ML-r2SCAN meta-GGA gives a neutral O vacancy in Y2OSe2 in P21/c (O-rich) an E_form of 6.79 eV.
ML-r2SCAN meta-GGA gives NbTiO4 in Pnc2, orthorhombic (remark: without LO-TO splitting) a highest optical phonon frequency at Γ of 772 cm⁻¹.
ML-r2SCAN meta-GGA gives Li2Y2MgHfZr3N8 in P3m1 a predicted band-gap energy of 0.00 eV.
ML-r2SCAN meta-GGA gives ZrTiSbP in P-6m2 a B0 of 120 GPa.